# ML estimates for possibly hypothetical materials (not simulated directly)

tetragonal Au₂CdSiTe₄ in I4̄2m, no. 121 by ML-r2SCANh => V/N 30.8 Å3/atom
cubic RhV₂Se₄ in Fd3̄m, no. 227 by ML-r2SCAN+rVV10 => V/N 19.5 Å3/atom